Properties predicted by machine learning for possibly hypothetical materials (not first-principles results)

Ca2Cu2Zn (Immm, #71); ML-r²SCAN; cohesive energy: 2.84 eV/atom
Pt4AlGe3 (Pmn21, #31); ML-r²SCAN; cohesive energy: 5.33 eV/atom
CaCu4As2 (P42/mnm, #136); ML-r²SCAN; cohesive energy: 3.74 eV/atom
Rb3PuSn2S6 (C2/m, #12); ML-r²SCAN+rVV10; cohesive energy: 3.89 eV/atom
Er2ZnS4 (Fd-3m, #227); ML-r²SCAN+rVV10; cohesive energy: 5.26 eV/atom
C18H13PO4 (P-1, #2); ML-r²SCAN+rVV10; cohesive energy: 5.35 eV/atom
K2Ge3OsF16 (C2, #5); ML-r²SCAN; cohesive energy: 4.16 eV/atom
Y11Ni4Al9 (Cmmm, #65); ML-r²SCAN; cohesive energy: 4.52 eV/atom
K2Cl2Sb (C2/c, #15); ML-r²SCAN; cohesive energy: 2.89 eV/atom
BaNb4O6 (R3m, #160); ML-r²SCAN; cohesive energy: 6.70 eV/atom
ScHfAs (Pnma, #62); ML-r²SCAN; cohesive energy: 5.40 eV/atom
Pd3AgSn (Pbcm, #57); ML-r²SCAN; cohesive energy: 4.05 eV/atom